Predictions of a model fitted to DFT for possibly hypothetical materials (not simulated directly):

Crystal  Symmetry  Theory  Interband part of Im ε(ω) at a photon energy of 1.25 eV
Ti$_2$MoCu  P4/mmm  ML-DFT (r2SCAN)  25.8
YAuPd6O8  Pm-3  ML-DFT (r2SCAN)  10.2
Ti$_2$CSe$_2$  R$\bar{3}$m  ML-r2SCAN+rVV10  12.4
Ir$_2$Pt$_2$Ga  Immm  ML-DFT (r2SCAN)  50.4
Sc$_3$Nb$_5$BSb$_2$P$_4$  I4/mcm  ML-DFT (r2SCAN)  26.6
MgMnIn  Pnma  ML-DFT (r2SCAN)  39.2
Mn$_4$V$_{15}$Pt$_8$W$_{12}$  P4mm  ML-DFT (r2SCAN)  46.1
Sc10Ti4Mn2Mo5  Pmm2  ML-DFT (r2SCAN)  33.3
TaSn  Cmcm  ML-DFT (r2SCAN)  26.8
Sc$_6$NbRh$_5$  Immm  ML-DFT (r2SCAN)  31.7
Li$_2$ZnGe  P6$_3$/mmc  ML-DFT (r2SCAN)  1.33
SrLa3Ti4In8  Pm  ML-DFT (r2SCAN)  30.8
ordered Cs$_{2.25}$K$_{0.75}$Tb$_5$  P6$_3$/mcm  ML-DFT (r2SCAN)  19.3
Sc$_2$MoC$_2$  P4$_2$/mnm  ML-DFT (r2SCAN)  23.5
Nb$_{16}$Si$_4$BC$_3$  P3m1  ML-DFT (r2SCAN)  37.0
SrLa$_2$In$_2$  P4/mbm  ML-DFT (r2SCAN)  25.1
Mg$_2$Y$_2$Bi  P4/mbm  ML-DFT (r2SCAN)  25.1
Sr$_2$AuGa$_4$Al$_3$  P$\bar{4}$m2  ML-DFT (r2SCAN)  18.6
Zr4TiAg  P4/mmm  ML-DFT (r2SCAN)  37.7
Sb$_2$As  P$\bar{3}$m1  ML-r2SCAN+rVV10  67
MgNi2As2  I4/mmm  ML-DFT (r2SCAN)  16.7
Y$_4$Ga$_8$Cu$_2$AgPd  F$\bar{4}$3m  ML-DFT (r2SCAN)  32.9
MgGaPt$_2$  P4/mmm  ML-DFT (r2SCAN)  14.9
Y$_3$Ir$_3$RhPd$_2$  P$\bar{6}$2m  ML-DFT (r2SCAN)  38.7